Within ML-HSE, Hg<sub>3</sub>SnAl<sub>2</sub>Te<sub>6</sub>As<sub>12</sub> (001) [I-42m] (from the bulk band edges) is found to have a valence band maximum below the vacuum level of 4.99 eV.
The (10-10) surface of Zr6FeSn2 [P-62m] was studied in ML-r²SCAN, where its surface energy equals 1.53 J m-2.
Within ML-r2SCAN+U, Na2SrCuSiO5 [P-1] is found to have a modulus of rigidity (G) of 38.5 GPa.
Within ML-r2SCAN+rVV10, MgSiN<sub>2</sub>(010) covered by V(110) (remark: this method failed a lab check) is found to have a work of separation W<sub>sep</sub> of 3.09 J m-2.
Sb<sub>0.51</sub>Se<sub>0.45</sub>As<sub>0.04</sub> glass was studied in ML-r2SCAN+rVV10 (remark: a learned potential made the glass), where its mass density (ρ) equals 5.48 g/cm³.
Within ML-r2SCAN+rVV10, monolayer MoSe2 on ZrSiS is found to have a W<sub>ad</sub> (unrelaxed) of 0.30 J m-2.
Within ML-r2SCAN with HSE06's shift, amorphous Si37Co32Ba31 oxide (remark: a learned potential made the glass; this method failed a lab check) is found to have an estimated optical band gap (Tauc) of 4.23 eV.
Within ML-r2SCAN+U, CoPbGeO<sub>4</sub> [P6<sub>3</sub>] is found to have a bulk modulus of 42.5 GPa.
amorphous Al65Si21Ta14 oxide was studied in ML-HSE (remark: a learned potential made the glass), where its estimated E<sub>gap</sub> (incl. tail states) equals 5.18 eV.
CuYBaO<sub>3</sub> [Cmcm] was studied in ML-r²SCAN, where its modulus of rigidity (G) equals 33.4 GPa.
Within ML-HSE, Mg<sub>5</sub>SeO<sub>4</sub> [C2] is found to have an ε<sub>inf</sub> of 3.58.
Si<sub>0.77</sub>Y<sub>0.16</sub>Sr<sub>0.07</sub>O<sub>x</sub> glass was studied in ML-HSE (remark: a learned potential made the glass), where its estimated E<sub>gap</sub> (incl. tail states) equals 5.80 eV.
Within ML-r²SCAN, Ba2Ga2SiO7 [P21] (remark: without LO-TO splitting) is found to have a highest phonon wavenumber at q = 0 (without LO–TO splitting) of 954 cm-1.
Within ML-r2SCAN+rVV10, TaB(111) covered by Pt<sub>3</sub>Sn(111) (remark: this method failed a lab check) is found to have a work of separation W<sub>sep</sub> of 3.94 J m-2.
Ag<sub>2</sub>Ga<sub>3</sub>Zr<sub>3</sub>La<sub>3</sub>Ca<sub>5</sub>N<sub>2</sub> [P-6m2] was studied in ML-r2SCAN+rVV10, where its heat of formation equals -0.65 eV atom⁻¹.
Ag2TiSe(P2Se7) [P212121] was studied in ML-r²SCAN, where its heat of formation equals -0.37 eV atom⁻¹.
Within ML-r2SCAN+rVV10 with HSE06 band edges, Si(100) on GaAs(110) is found to have a VBO (Si relative to GaAs) of 0.02 eV.
Within ML-r²SCAN, TaZr<sub>2</sub>Si<sub>2</sub> [P4/mbm] is found to have an intraband plasma frequency of 3.55 eV.
Within ML-r²SCAN, Ti<sub>0.81</sub>Ba<sub>0.11</sub>B<sub>0.08</sub>O<sub>x</sub> glass (remark: a learned potential made the glass) is found to have a low-frequency dielectric constant of 25.5.
Within ML-r²SCAN, Mg<sub>9</sub>Hf<sub>12</sub>Rb<sub>2</sub>N<sub>5</sub> [Pm] is found to have a heat of formation of -0.64 eV atom⁻¹.
an In<sub>0.5</sub>Ga<sub>0.5</sub>As<sub>0.9375</sub>Sb<sub>0.0625</sub>/In<sub>0.6875</sub>Ga<sub>0.3125</sub>As heterostructure, strained to InP (110) was studied in ML-HSE06+SOC (remark: this method failed a lab check), where its CBO (In<sub>0.6875</sub>Ga<sub>0.3125</sub>As relative to In<sub>0.5</sub>Ga<sub>0.5</sub>As<sub>0.9375</sub>Sb<sub>0.0625</sub>) equals -0.07 eV.
SnNb<sub>2</sub>Ti<sub>2</sub>I<sub>2</sub>O<sub>10</sub> [Ama2] was studied in ML-r²SCAN, where its effective mass of a hole (m*<sub>h</sub>) equals 1.55 m_0.
Within ML-r2SCAN with HSE06 band edges, MgAu/In<sub>2</sub>AsP(001) (remark: this method failed a lab check) is found to have a Schottky barrier to the conduction band of -0.12 eV.
Ir<sub>8</sub>FeHf [P2<sub>1</sub>2<sub>1</sub>2<sub>1</sub>] was studied in ML-r2SCAN, quasi-harmonic to first order, where its direction-averaged linear expansion coefficient α<sub>L</sub>(300 K) computed with the r2SCAN functional equals 7.0 ×10⁻⁶ K⁻¹.
an AlAs<sub>0.625</sub>Sb<sub>0.375</sub>/MgSe<sub>0.75</sub>Te<sub>0.25</sub> heterostructure, strained to InP (001) was studied in ML-HSE06+SOC (remark: this method failed a lab check), where its VBO (AlAs<sub>0.625</sub>Sb<sub>0.375</sub> relative to MgSe<sub>0.75</sub>Te<sub>0.25</sub>) equals 1.27 eV.
Within an ML model of the study of adsorption in HSE06 (starting from r2SCAN's structures), the (121) surface of Ag2CaSnSe4 [Pnna] is found to have a ΔE<sub>ads</sub>(NH<sub>3</sub>) at the HSE06 level of -0.98 eV.
Within ML-r2SCAN+rVV10, Tl(0001) on TiSi(110) (FeB structure) (remark: this method failed a lab check) is found to have a work of separation W<sub>sep</sub> of 1.17 J m-2.
The (001) surface of Gd5GeTe4 [I4/m] was studied in ML-RPBE, where its ΔE_H (RPBE) equals 0.04 eV.
Within ML-r2SCAN+rVV10, amorphous Sb57Te38Se5 (remark: a learned potential made the glass) is found to have a formation energy relative to the pure elements of 0.04 eV atom⁻¹.
TaZr<sub>5</sub>C<sub>6</sub> (10-1) [C2/m] was studied in ML-RPBE, where its adsorption energy of OH calculated with the RPBE functional equals -0.10 eV.
Within ML-r²SCAN, Ga<sub>4</sub>CuCa [Cmcm] is found to have a modulus of rigidity (G) of 39.2 GPa.
Within ML-r2SCAN+U, inverse spinel Al<sub>2</sub>NiO<sub>4</sub> [Imma] is found to have a heat of formation of -2.76 eV atom⁻¹.